# Estimates from a network trained on simulations for known or invented materials

We ran ML-r2SCAN+rVV10 with HSE06 band edges on tetragonal HfO2 (101) with a tetragonal Cs2HgO2 (001) overlayer and found that its conduction band offset Ec(film) − Ec(substrate) is 1.68 eV. When orthorhombic BaTiO3 (100) with a cubic LuNiSb (100) overlayer is calculated with ML-r2SCAN+rVV10 with HSE06 band edges, the conduction band offset Ec(film) − Ec(substrate) is 0.31 eV. When Fm-3m HfO2(110) on Pnna BiTaO4(010) is calculated with ML-r2SCAN+rVV10 with HSE06 band edges, the conduction band offset Ec(film) − Ec(substrate) is 1.17 eV. We ran ML-r2SCAN+rVV10 with HSE06 band edges on F-43m SiC(110) on Fm-3m CrN(100) and found that its conduction band offset Ec(film) − Ec(substrate) is 0.40 eV. When F-43m BP(110) on P63/mmc WSe2(0001) is calculated with ML-r2SCAN+rVV10 with HSE06 band edges, the conduction band offset Ec(film) − Ec(substrate) is -0.22 eV. When tetragonal CuInS2 (110) with a monoclinic ScNbO4 (110) overlayer is calculated with ML-r2SCAN+rVV10 with HSE06 band edges, the conduction band offset Ec(film) − Ec(substrate) is 1.11 eV. When cubic BaF2 (111) with an InSe (0001) (P6_3/mmc) overlayer is calculated with ML-r2SCAN+rVV10 with HSE06 band edges, the conduction band offset Ec(film) − Ec(substrate) is -4.40 eV. We ran ML-r2SCAN+rVV10 with HSE06 band edges on orthorhombic GeSe (100) with a hexagonal CdSe (10-10) overlayer and found that its conduction band offset Ec(film) − Ec(substrate) is -0.79 eV. We ran ML-r2SCAN+rVV10 with HSE06 band edges on P3121 Te(10-10) on P21/m HfS3(001) and found that its conduction band offset Ec(film) − Ec(substrate) is 0.28 eV. When cubic SrTiO3 (100) with an enargite Cu3AsS4 (010) overlayer, fit 2 is calculated with ML-r2SCAN+rVV10 with HSE06 band edges, the conduction band offset Ec(film) − Ec(substrate) is -1.25 eV. We ran ML-r2SCAN+rVV10 with HSE06 band edges on orthorhombic SrZnO2 (001) with an orthorhombic Bi2O2S (021) overlayer, fit 3 and found that its conduction band offset Ec(film) − Ec(substrate) is -1.64 eV. We ran ML-r2SCAN+rVV10 with HSE06 band edges on P212121 BaGeO3(001) on F-43m BeS(110) and found that its conduction band offset Ec(film) − Ec(substrate) is -0.51 eV. We ran ML-r2SCAN+rVV10 with HSE06 band edges on α-Mg3Sb2 (0001) with an orthorhombic Si2N2O (110) overlayer and found that its conduction band offset Ec(film) − Ec(substrate) is 3.14 eV. When columbite CaNb2O6 (010) with a cubic La2Hf2O7 (110) overlayer is calculated with ML-r2SCAN+rVV10 with HSE06 band edges, the conduction band offset Ec(film) − Ec(substrate) is 1.51 eV. We ran ML-r2SCAN+rVV10 with HSE06 band edges on chalcopyrite CuBS2 (101) with a cubic Rb2Se (111) overlayer and found that its conduction band offset Ec(film) − Ec(substrate) is -0.14 eV. When orthorhombic YAlO3 (100) with a perovskite YScO3 (100) overlayer is calculated with ML-r2SCAN+rVV10 with HSE06 band edges, the conduction band offset Ec(film) − Ec(substrate) is -0.56 eV. We ran ML-r2SCAN+rVV10 with HSE06 band edges on Fm-3m HfO2(110) on P-3m1 CaZn2P2(10-11) and found that its conduction band offset Ec(film) − Ec(substrate) is 0.42 eV. When rhombohedral RbDyO2 (10-14) with a cubic ZnS (100) overlayer is calculated with ML-r2SCAN+rVV10 with HSE06 band edges (remark: 4f levels left out), the conduction band offset Ec(film) − Ec(substrate) is -0.68 eV. When sillenite Bi12GeO20 (100) with an orthorhombic Zn2SnO4 (100) [spinel (110)] overlayer, fit 2 is calculated with ML-r2SCAN+rVV10 with HSE06 band edges, the conduction band offset Ec(film) − Ec(substrate) is -0.69 eV. We ran ML-r2SCAN+rVV10 with HSE06 band edges on R-3m MgCN2(01-12) on I4/mmm Ca4P2O(001) and found that its conduction band offset Ec(film) − Ec(substrate) is 0.79 eV. When P63mc BeO(10-10) on I4/m Ga2Te5(101) is calculated with ML-r2SCAN+rVV10 with HSE06 band edges, the conduction band offset Ec(film) − Ec(substrate) is 4.85 eV. When chalcopyrite CuBS2 (101) with a rhombohedral Sb2Te3 (0001) overlayer is calculated with ML-r2SCAN+rVV10 with HSE06 band edges, the conduction band offset Ec(film) − Ec(substrate) is -2.05 eV. When emplectite BiCuS2 (001) with a cubic BeSe (110) overlayer is calculated with ML-r2SCAN+rVV10 with HSE06 band edges, the conduction band offset Ec(film) − Ec(substrate) is 2.04 eV. We ran ML-r2SCAN+rVV10 with HSE06 band edges on orthorhombic Ca2Sn (100) with a pyroxene-type BiGaO3 (010) overlayer and found that its conduction band offset Ec(film) − Ec(substrate) is -0.60 eV.